Predictions of a model fitted to DFT for materials that may not exist.

[ML-r2SCAN with HSE06 band edges] MgBi₂S₄ in Fd-3m, #227, point defect Biᵢ, in the growth environment that most promotes this defect (remark: further charges may be stable): formation energy with Fermi level in mid gap = 1.17 eV
[ML-r2SCAN+rVV10 with HSE06 band edges] rhombohedral AlF₃(01-12)/cubic ErNiSb(100) (remark: 4f levels left out): valence offset (film less substrate) = -7.25 eV
[ML-r2SCAN+rVV10 with HSE06 band edges] orthorhombic InGaN₂(010) [wurtzite (10-10)]/tetragonal GeO₂(110): valence offset (film less substrate) = 2.07 eV
[ML-DFT-r2SCAN] Ta₂NbSi₆(101) surface in C222, #21: work function = 4.50 eV